Approximate values from a learned model for real and hypothetical materials (not simulated directly)

[ML-DFT (r2SCAN)] MnSr2Ba2 (No. 123): spectral position of the reflectivity minimum = 456 nm
[ML-DFT (r2SCAN)] CuNaF5 (No. 71): predicted band gap volume deformation potential = 0.81 eV
[ML-r2SCAN shifted to the HSE06 gap] LaAc3Al4O12 (P-4): ideal solar cell efficiency for a 0.5 μm thick absorber with direct absorption only = 0.0 %
[ML-r2SCAN+rVV10] CoFe2Ga2AlSe9 (No. 9): Debye velocity = 2.12 km s⁻¹
[ML-DFT (r2SCAN)] a-Mo-Al-Si (19 at.% Al and 3 at.% Si, balance Mo) (remark: a learned potential made the glass): avg. bond length = 2.851 Å
[ML-r2SCAN+rVV10] Ni2CdTe6 (C2/m): paramagnetic Curie temperature θ_p = 78 K
[ML-DFT (r2SCAN)] ZnPb3La4 (No. 123): v_t = 1.67 km s⁻¹
[ML-DFT (r2SCAN)] NiSc3Si3 (No. 12): longitudinal sound velocity v_L = 7.50 km s⁻¹